Crystal & Space group & Functional & Remark & Result \\
\hline
LaAu$_6$Si$_2$ & P4/mmm, tetragonal & ML-r2SCAN meta-GGA & - & electrical resistivity at 300 K 24.4 μΩ-cm \\
perovskite CaHfS$_3$(101) surface & - & ML-r2SCAN+rVV10 & - & IP 6.05 eV \\
amorphous Si62Ni38 oxynitride with 47% N & - & ML-r2SCAN+rVV10 & a learned potential made the glass & modulus of elasticity in tension 133 GPa \\
Ti$_5$WRu$_6$ & Immm, orthorhombic & ML-r2SCAN meta-GGA & - & rigidity modulus 118 GPa \\
Sr$_6$Y$_4$Te$_{17}$ & P4/nmm, tetragonal & ML-r2SCAN+rVV10 & - & rigidity modulus 25.2 GPa \\
TiZn2 on 3C-SiC(110) & - & ML-r2SCAN with HSE06 band edges & this method failed a lab check & E$_c$ − E$_F$ at the interface 0.40 eV \\
La$_3$PuO$_7$ & Cmcm, orthorhombic & ML-r2SCAN+U & - & formation energy per atom -3.63 eV atom⁻¹ \\
AgBi$_4$Cu$_3$Ce$_8$O$_{32}$(001) surface & P-1, triclinic & ML-r2SCAN meta-GGA & - & specific surface energy 0.64 J m-2 \\
melt-quenched amorphous Ga$_{0.68}$La$_{0.32}$O$_x$ & - & ML-r2SCAN meta-GGA & a learned potential made the glass & E$_{form}$ -2.70 eV atom⁻¹ \\
trigonal BaSb$_2$O$_6$(10-11) on an α-Li$_3$N(11-20) substrate & - & ML-r2SCAN+rVV10 & this method failed a lab check & ideal work of separation 2.05 J m-2 \\
YHfO2N & P42/nmc & ML-r2SCAN meta-GGA & without LO-TO splitting & ω$_{max}$(Γ) 791 1/cm \\
melt-quenched amorphous Zr$_{0.44}$Hf$_{0.4}$Ge$_{0.16}$O$_x$ & - & ML-r2SCAN+rVV10 & a learned potential made the glass & density ρ 6.89 g/cm^3 \\